# Estimates from a network trained on simulations for materials that may not exist

MoO2 (010) [P21/c]/HfS2 (0001) [P-3m1] interface
functional: ML-r2SCAN+rVV10 with HSE06 band edges
remark: this method failed a lab check
Schottky barrier to the conduction band: 0.98 eV

ZrRu (110) [Pm-3m]/TiO2 (100) [P42/mnm] interface
functional: ML-r2SCAN+rVV10 with HSE06 band edges
remark: this method failed a lab check
Schottky barrier to the conduction band: 0.47 eV

Fm-3m Au(111) on P63/mmc BaAgP(11-20)
functional: ML-r2SCAN+rVV10 with HSE06 band edges
remark: this method failed a lab check
Schottky barrier to the conduction band: 0.47 eV

BaMoO3 (111) [Pm-3m]/ZnWO4 (010) [P2/c] interface
functional: ML-r2SCAN+rVV10 with HSE06 band edges
remark: this method failed a lab check
Schottky barrier to the conduction band: 0.28 eV

Ti (10-11) [P63/mmc]/BaMg2P2 (10-11) [P-3m1] interface
functional: ML-r2SCAN+rVV10 with HSE06 band edges
remark: this method failed a lab check
Schottky barrier to the conduction band: 0.03 eV

TaB (111) [Cmcm]/Bi2Te3 (0001) [R-3m] interface
functional: ML-r2SCAN+rVV10 with HSE06 band edges
remark: this method failed a lab check
Schottky barrier to the conduction band: -0.72 eV

Ni3Sn4 (001) [C2/m]/BN (0001) [P63/mmc] interface
functional: ML-r2SCAN+rVV10 with HSE06 band edges
remark: this method failed a lab check
Schottky barrier to the conduction band: 2.77 eV

Pm-3m TbHg(111) on Pnnm CaCl2(010)
functional: ML-r2SCAN+rVV10 with HSE06 band edges
remark: this method failed a lab check; 4f levels left out
Schottky barrier to the conduction band: 2.02 eV

TiAl (101) [P4/mmm]/SrBiO3 (010) [P21/c] interface
functional: ML-r2SCAN+rVV10 with HSE06 band edges
remark: this method failed a lab check
Schottky barrier to the conduction band: -0.20 eV

AuSn4 (010) [Ccce]/SiO2 (10-10) [P3221] interface
functional: ML-r2SCAN+rVV10 with HSE06 band edges
remark: this method failed a lab check
Schottky barrier to the conduction band: 3.73 eV

Au (110) [Fm-3m]/Li3N (11-20) [P6/mmm] interface
functional: ML-r2SCAN+rVV10 with HSE06 band edges
remark: this method failed a lab check
Schottky barrier to the conduction band: 1.07 eV

Ir3Si (101) [I4/mcm]/CaIn2P2 (0001) [P63/mmc] interface
functional: ML-r2SCAN+rVV10 with HSE06 band edges
remark: this method failed a lab check
Schottky barrier to the conduction band: 1.13 eV